However they are worded, all statements below give machine-learned estimates of the named method's results, not calculations or measurements. Some random noise has been added.

Using ML-r²SCAN+rVV10, we find that the work of separation for a film of beryllium(0001) on Ti-terminated aluminium diboride-structured titanium diboride (0001) with 4.7 S atoms per square nanometre at the interface (remark: this method has passed no lab check, and failed one on pairs that react) is 0.8 J m⁻².
[ML-hybrid DFT (HSE06)] The association energy (neutral pair from neutral constituents, positive means attraction) for Se on O's site next to interstitial Sc in cubic Y2O3 (Ia-3) is 0.3 eV.
ML-hybrid DFT (HSE06) binding energy (positive if they attract) (between neutral defects) for a defect pair of a Pt dopant on a Ti site and a Sn dopant on a Ti site in anatase (titanium(IV) oxide): 0.67 eV.
Using ML-DFT (r2SCAN), we find that the dopant segregation energy (positive if the dopant prefers the semiconductor interior to every interface site) for B on a host lattice site at the plane of contact between VPt$_{3}$ and SiGe(100) (remark: an idealized interface) is about 0.4 eV.
Within ML-DFT (r2SCAN), the interfacial work of separation for a layer of antimony(0001) on a substrate of rock salt-structured potassium chloride (001) with 5.1 atoms of Al per square nanometre sandwiched between them (remark: not checked against measurements) comes to about 0.3 J m⁻².
If ML-hybrid DFT (HSE06) is used for the (H_{i}–Co_{i}) defect complex in cubic CdTe, the resulting pair binding energy for neutral defects (> 0 is attractive) is about 2.9 eV.
Q: What is the ML-r²SCAN+rVV10 film-substrate work of separation (including relaxation, with the impurity remaining on the surface where it is more stable) for the chromium(110)/bixbyite-structured yttrium oxide (110) interface after the addition of Cl at a dose of 6.3e14 cm^-2 (remark: this method failed a lab check: a work of adhesion's change between two substrates)? A: 0.7 J m⁻².
Turning to interstitial Sc next to a substitutional Mn impurity in diamond cubic silicon, the ML-hybrid DFT (HSE06) complex binding energy (positive means attraction) for neutral pair from neutral constituents amounts to about 2.4 eV.
ML-hybrid DFT (HSE06) | the (Cl$_{\mathrm{i}}$ + Ta$_{\mathrm{i}}$) complex in GaSb-I | association energy for neutral defects (positive if bound) | about 1.2 eV
The ML-DFT (r2SCAN) functional places the segregation energy (dopant energy at the best interface site minus that inside the semiconductor) for Nb at an interstitial site at an interface site in the La$_{5}$Si$_{3}$/silicon(100) stack (remark: an idealized interface) at about -0.81 eV.
With the ML-DFT (r2SCAN) functional, the minimum segregation energy (interface minus semiconductor interior, at the most favourable site) for In at a site normally held by Si at the interface between Y$_{2}$In (relaxed from COD 1539401) and silicon(111) (remark: an idealized interface) works out to about -1.5 eV.
In the case of antimony(0001) on bixbyite-structured scandium oxide (110) with 1.2e15 atoms/cm² of H where the two meet (remark: not checked against measurements), the relaxed film-substrate work of separation from ML-DFT (r2SCAN) is 0.08 J m⁻².
Next is a pair made of a H atom occupying an O lattice site and Co in an interstitial position in monoclinic zirconium(IV) oxide, where ML-hybrid DFT (HSE06) puts the pairing energy (neutral pair from neutral constituents, energy cost of separating the pair) at 2.5 eV.
Entry for a defect pair of a substitutional Li impurity at the B site and Zn at an interstitial site in h-BN (P63/mmc, No. 194): ML-hybrid DFT (HSE06) association energy (neutral pair from neutral constituents, positive = bound) = 7.93 eV.
For a system consisting of the Cr_i defect at the boundary between germanium(100) and a film of Mo$_{3}$Ge (remark: an idealized interface), the ML-DFT (r2SCAN) dopant segregation energy (best interface site relative to the semiconductor interior, negative if the interface is preferred) is about -3.4 eV.
With ML-DFT (r2SCAN), the relaxed separation energy per unit area for palladium(001)/ζ-Fe2N-structured ditungsten carbide (111) with 5.1 Cl atoms per square nanometre between film and substrate (remark: not checked against measurements) is 0.53 J m⁻².
